Surrogate-model predictions

tetragonal trinickel phosphide (101) on top of hexagonal zirconium(0001); ML-r²SCAN+rVV10; work of separation W_sep: 4.34 J m-2
P63/mmc Hf2S(0001) on P42/mnm Ti2N(111); ML-r²SCAN+rVV10; work of separation W_sep: 3.88 J m-2